Read every value below as a machine-learned estimate of what the stated method would give, not as a calculation or measurement. Some random noise has been added.

Density functional theory with ML-estimated r2SCAN puts the segregation energy (minimum dopant energy over interface sites minus its energy within the semiconductor) for an interstitial Ru atom at the interface between ZrC and Si(110) (remark: an idealized interface) at about -2.9 eV.
For reference, the ML-estimated r2SCAN dopant segregation energy (positive if the dopant prefers the semiconductor interior to every interface site) for the Pt_i defect at the Si(001) face beneath a layer of Sc2Pt (remark: an idealized interface) is -3.7 eV.
Modelling a single F interstitial at the boundary between Ge(110) and a film of Ta (bcc) (remark: an idealized interface) with ML-estimated r2SCAN, one finds that the segregation energy (minimum dopant energy over interface sites minus its energy within the semiconductor) is about -1.7 eV.
Checked the ML-estimated r2SCAN bulk-to-interface transfer energy (dopant energy at the best interface site minus that in the semiconductor) for a substitutional S atom at the Sr5Ge3 (relaxed from COD 8101451)/SiGe(001) interface (remark: an idealized interface) and got -1.77 eV.
The interface segregation energy (lowest-energy interface site minus semiconductor bulk site) that ML-estimated r2SCAN assigns to one Sb atom in place of a host Si atom at the junction of Cr3Si and Si(110) (remark: an idealized interface) is -0.85 eV.
